formula & space group & system & functional & remark & result \\
\hline
Li$_3$Cd$_2$AsO$_6$ & No. 70 & - & ML-r2SCAN & - & estimated band gap E$_g$ 2.43 eV \\
LiNbCo$_4$ & No. 47 & - & ML-r2SCAN & - & estimated band gap E$_g$ 0.00 eV \\
Ti$_4$TaRe & No. 12 & neutral vacancy on the Re sublattice, μ_Re at the Re-rich limit & ML-PBEsol & - & defect formation enthalpy ΔH$_f$ 3.44 eV \\
La$_2$Ni$_6$SnAs$_5$ & No. 12 & - & ML-r2SCAN+rVV10 & - & bulk modulus 124 GPa \\
C$_2$H$_8$FN$_4$O$_4$P & No. 9 & - & ML-r2SCAN+rVV10 & without LO-TO splitting & highest Γ-point phonon frequency 3513 cm-1 \\
CaB2O4 & P42/mbc & - & ML-G0W0 with spin-orbit coupling & - & estimated band gap E$_g$ 9.07 eV \\
Pm-3m LaPb3(100) on I-4 Cu2ZnGeTe4(100) & - & - & ML-r2SCAN+rVV10 & this method failed a lab check & work of separation (WoS) 1.26 J/m^2 \\
Pb$_6$Ir$_2$O & No. 14 & - & ML-r2SCAN & - & bulk resistivity at room temperature 112 μΩ-cm \\
Pd$_{16}$Ge$_3$ (010) & No. 15 & - & ML-r2SCAN & - & surface energy γ 1.53 J/m^2 \\
amorphous 29.3Bi$_2$O$_3$·49.6SiO$_2$·21.1Al$_2$O$_3$ & - & - & ML-r2SCAN+rVV10 & a learned potential made the glass & density 5.38 g/cc \\
Ca$_3$Zr$_4$ScTaO$_{15}$ & No. 23 & - & ML-r2SCAN & - & static dielectric constant 32.3 \\
NaH(100)/ZnWO$_4$(010) & - & - & ML-r2SCAN+rVV10 with HSE06 band edges & - & VBO (NaH − ZnWO$_4$) 1.75 eV \\
Ac$_4$Co$_4$S$_3$O$_9$ & No. 33 & - & ML-r2SCAN & - & m$_e$* 4.1 m_e \\
strontium hydride & No. 136 & - & ML-HSE06 & - & estimated band gap E$_g$ 3.91 eV \\
benitoite-type TlGe$_3$TaO$_9$ & - & - & ML-r2SCAN & - & hole effective mass m$_p$* 4.1 m_e \\
NaSb2O4(AsO4) & C2/c & - & ML-r2SCAN & - & G-modulus 58 GPa \\
Al$_{0.6}$Zr$_{0.4}$O$_{1.03}$N$_{0.44}$ on GaN & - & - & ML-r2SCAN with hybrid band edges & a learned potential made the glass; this method failed a lab check & electron tunneling barrier 1.33 eV \\
Nd$_4$Pt$_3$Al & No. 25 & - & ML-r2SCAN & - & unscreened plasma frequency 3.38 eV \\
In$_{0.5625}$Al$_{0.1875}$Ga$_{0.25}$As$_{0.75}$Sb$_{0.25}$/Ge (substrate: InAs(001)) & - & - & ML-HSE06 + spin-orbit coupling & this method failed a lab check & VBO (In$_{0.5625}$Al$_{0.1875}$Ga$_{0.25}$As$_{0.75}$Sb$_{0.25}$ − Ge) -0.58 eV \\
Hf$_6$Hg$_2$PbC$_3$ (0001) & No. 194 & - & ML-RPBE & - & RPBE adsorption energy of OH -2.46 eV \\
P4/mmm MnGa(101) on R-3 ZnGeO3(0001) & - & - & ML-r2SCAN+rVV10 with HSE06 band edges & this method failed a lab check & Φ$_{Bn}$ 1.11 eV \\
BaMg$_2$In$_3$ & No. 194 & - & ML-r2SCAN & - & estimated band gap E$_g$ 0.00 eV \\
Zr$_2$Al$_4$Ga$_2$SiO$_{15}$ & No. 2 & Au at the Ga position & ML-r2SCAN with HSE06 band edges & further charges may be stable & ε(+/0) − E$_v$ 1.91 eV \\
amorphous Sc$_{0.62}$Hf$_{0.38}$O$_{0.759}$N$_{0.621}$ & - & - & ML-r2SCAN+rVV10 & a learned potential made the glass & Young's modulus of elasticity 152 GPa \\
Rb$_2$ClF (110) & No. 215 & - & ML-r2SCAN+rVV10 & - & surface energy γ 0.30 J/m^2 \\
Rb$_2$MnSe$_3$ & No. 63 & - & ML-r2SCAN+rVV10 & - & unscreened plasma frequency 1.18 eV \\
triclinic HfZrO$_4$(001) [baddeleyite (001)]/CaMg$_2$Bi$_2$(10$\bar{1}$1) & - & - & ML-r2SCAN+rVV10 with HSE06 band edges & - & VBO (HfZrO$_4$ − CaMg$_2$Bi$_2$) -4.86 eV \\
I4/mmm In(101) on Pca21 Bi2MoO6(110) & - & - & ML-r2SCAN+rVV10 with HSE06 band edges & this method failed a lab check & Φ$_{Bn}$ 0.11 eV \\
Au(111)/1L-α-In$_2$Se$_3$ (tetrahedral In down) junction & - & - & ML-r2SCAN+rVV10 with HSE06 band edges & this method failed a lab check & Φ$_{Bn}$ 0.56 eV \\
AgAlGeS4 & I-4 & Al on Ag's site & ML-r2SCAN with HSE06 band edges & further charges may be stable & ε(+/0) − E$_v$ 1.81 eV \\
Y$_3$In$_2$Al$_3$O$_{12}$ & No. 230 & - & ML-r2SCAN & - & hole effective mass m$_p$* 5.1 m_e \\
amorphous Si$_{65}$Te$_{35}$ & - & - & ML-r2SCAN+rVV10 & a learned potential made the glass & Young's modulus of elasticity 43.3 GPa \\